To the reader: each result here is what a machine-learned model estimates the named functional would give, not a calculation or measurement. Some random noise has been added.

When one Bi atom in place of a host Si atom at the Si(001) face beneath a layer of PtGe (remark: an idealized interface) is treated with surrogate r2SCAN, the interface segregation energy (lowest-energy interface site minus semiconductor bulk site) is -0.5 eV.
Checked the surrogate r2SCAN relaxed film-substrate work of separation for an interface holding 1.17 ML of C between K(110) and Ti-ended Ti2AlN(0001) (211 MAX structure) (remark: not checked against measurements) and got 1.26 J/m2.
Within the surrogate HSE06 approximation, the neutral binding energy (referenced to the two isolated neutral defects, positive if pairing is favoured) for an interstitial Ni atom immediately neighbouring an extra Fe atom between lattice sites in germanium takes the value 1.0 eV.
System: a single Hf interstitial at the junction of Rh2Si and Si(111) (remark: an idealized interface); functional: surrogate r2SCAN; interface segregation energy (lowest-energy interface site minus semiconductor bulk site): -4.06 eV.
The surrogate HSE06 prediction for the pair binding energy of SiGe containing Co substituting for Si and one Ni atom in an interstitial position as nearest neighbours (remark: all defects neutral) is about 1.81 eV.
The surrogate r2SCAN interfacial dopant segregation energy for Mg on the Si sublattice at the plane of contact between ScB12 and Si(001) (remark: an idealized interface) is -3.2 eV.
At the surrogate HSE06 level, the binding energy for the 1NN complex of a single Ni interstitial with a single H atom replacing Ge in germanium (remark: all defects neutral) is 2.8 eV.
The predicted interface segregation energy (referenced to the dopant inside the semiconductor, negative if the best interface site attracts it) for an interstitial Ti atom at the boundary between SiGe(001) and a film of RhSi (FeSi type) (remark: an idealized interface), using surrogate r2SCAN, is about -2.53 eV.
With the surrogate HSE06 functional, the complex binding energy (sum of the two neutral formation energies minus that of the neutral pair) for the nearest-neighbour configuration of a vacancy left by a missing O atom and the P-on-O substitution in ZrO2 (P21/c) works out to 3.1 eV.
Evaluating the relaxed separation work for the RuAl(110)/MoB2(10-14) (rhombohedral MoB2 structure) junction incorporating an amount of Mg equivalent to 1/3 ML (remark: this method has passed no lab check, and failed one on pairs that react) with surrogate r2SCAN+rVV10 gives about 2.3 J/m².
